Estimates from a network trained on simulations for real and hypothetical materials

With ML-HSE06 hybrid DFT, we obtain for triclinic Hf26H36Zn2N2S6 in P-1 an estimated band gap of 0.00 eV. Calculations on trigonal HfCa2S4 in P3m1 with ML-r2SCAN meta-GGA yield a hole eff. mass of 1.06 m_0. With ML-r2SCAN+U, we obtain for MnFe2Sb2(AsO4)6 in R-3 (remark: without LO-TO splitting) an ω_max(Γ) of 1004 1/cm. Calculations on the NiAl(110)/1L TiS3 contact with ML-r2SCAN+rVV10 yield an ideal work of separation (unrelaxed) of 1.10 J m⁻². Calculations on melt-quenched amorphous Pb0.68Zr0.32O1.32 with ML-r2SCAN+rVV10 (remark: a learned potential made the glass) yield an energy of formation of -2.18 eV atom⁻¹. Calculations on P-1 HfZrO4(101) [baddeleyite (-101)] on F-43m ZnS(100), fit 2 with ML-r2SCAN+rVV10 with HSE06 band edges yield a VBO (HfZrO4 − ZnS) of -1.81 eV. Calculations on melt-quenched amorphous Ga0.03Ge0.16Sb0.07Se0.74 with an ML model of a learned potential yield a dens. of 4.27 g cm⁻³. With ML-r2SCAN meta-GGA, we obtain for a film of Ca3Ta on amorphous HfO2 (remark: a learned potential made the glass) a work of separation W_sep without relaxation of 2.95 J m⁻². With an ML model of a dielectric-dependent hybrid with spin–orbit coupling, we obtain for the interface of SrZr0.75Hf0.25O3 with PbZr0.75Sn0.25O3, strained to SrSnO3 (001) (remark: this method failed a lab check) a CBO (PbZr0.75Sn0.25O3 − SrZr0.75Hf0.25O3) of -1.47 eV. Calculations on a HfGa3/Ga2AsP(110) stack with ML-r2SCAN with HSE06 band edges (remark: this method failed a lab check) yield an n-type Schottky barrier of 1.04 eV. Calculations on rhombohedral AlCuCo3Si6 in R3m with ML-r2SCAN meta-GGA yield a plasma frequency ωp of 5.12 eV. Calculations on a LaGe/ZnS(110) stack with ML-r2SCAN meta-GGA yield an areal energy density of the interface of -1.36 J m⁻².